Machine-learning estimates, not calculations

crystal  functional  remark  interfacial work of separation [J m-2]
Fm-3m Al(100) on P21/c Co2Al9(001)  ML-estimated r²SCAN+rVV10  -  2.69
cobalt aluminide (110)/magnesium iodide (0001) junction  ML-estimated r²SCAN+rVV10  this method failed a lab check: work of separation  0.21
tantalum nitride (10-10) [P-62m]/HoTl(111) junction  ML-estimated r²SCAN+rVV10  -  3.41
MnGa(001)/barium bromide (101) junction  ML-estimated r²SCAN+rVV10  this method failed a lab check: work of separation  0.5
indium(101) coating on Y-ended aluminium diboride-type yttrium diboride (0001)  ML-estimated r²SCAN+rVV10  this method has passed no lab check, and failed one on pairs that react  2.13
aluminum(111)/magnesium germanium nitride (100) junction  ML-estimated r²SCAN+rVV10  this method failed a lab check: work of separation  1.92
Pd2Ge(10-10)/indium antimonide (110) junction  ML-estimated r²SCAN+rVV10  this method failed a lab check: work of separation  1.61
C2/c ZnSiO3(100) on Fm-3m K2S(111)  ML-estimated r²SCAN+rVV10  -  1.19
indium disilicate (110)/sodium lutetium sulfide (0001) junction  ML-estimated r²SCAN+rVV10  -  0.56
NiAl(110) on MoSi2(110) (molybdenum disilicide structure)  ML-estimated r²SCAN+rVV10  this method has passed no lab check, and failed one on pairs that react  3.36
Pnma BaBr2(100) on Cmcm Ca3VN3(100)  ML-estimated r²SCAN+rVV10  -  0.91
Tl(0001) on BaO(110) (rock salt structure)  ML-estimated r²SCAN+rVV10  this method failed a lab check: a work of adhesion's change between two substrates  0.82
Pd3Sn(110)/VTc(110) junction  ML-estimated r²SCAN+rVV10  -  3.72
Pt2Ge(10-10)/FeNi3(100) junction  ML-estimated r²SCAN+rVV10  -  4.36
platinum silicide (100)/potassium cuprate(III) (010) junction  ML-estimated r²SCAN+rVV10  this method failed a lab check: work of separation  0.44
ruthenium monosilicide (100)/magnesium fluoride (100) junction  ML-estimated r²SCAN+rVV10  -  0.55